Within ML-HSE, a substitutional F impurity at the O site in Lu6WO12 (space group R-3, no. 148) (remark: further charges may be stable) is found to have a (+/0) thermodynamic transition level below the conduction band edge of 0.85 eV.

Within ML-r2SCAN with HSE06 band edges, a substitutional Mn impurity at the Cu site in Cu2GaBS4 (space group I-4, no. 82) (remark: further charges may be stable) is found to have a (+/0) thermodynamic transition level below the conduction band edge of 0.74 eV.

A substitutional F impurity at the Se site in AuInSe2 (space group Cc, no. 9) was studied in ML-r2SCAN+rVV10 with HSE06 band edges (remark: further charges may be stable), where its (+/0) thermodynamic transition level below the conduction band edge equals 0.63 eV.

Within ML-HSE, interstitial Cu in ZnRh2O4 (space group Fd-3m) (remark: further charges may be stable) is found to have a (+/0) thermodynamic transition level below the conduction band edge of 0.54 eV.